Machine-learning estimates, not calculations

Compound & Theory & Remark & Work of separation W_sep [J/m²] \\
\hline
P63/mcm Hf5Si3(10-10) on R3m BaTiO3(11-20) & estimated r2SCAN+rVV10 & this method failed a lab check: work of separation & 2.51 \\
hexagonal CaIn2P2(0001)/rhombohedral RbSmO2(0001) junction & estimated r2SCAN+rVV10 & - & 0.42 \\
cubic NiAl(110)/rhombohedral Al4C3(0001) junction & estimated r2SCAN+rVV10 & this method failed a lab check: work of separation & 1.27 \\
Fm-3m Cs2ZrCl6(110) on I-42d SiO2(110) & estimated r2SCAN+rVV10 & - & 0.9 \\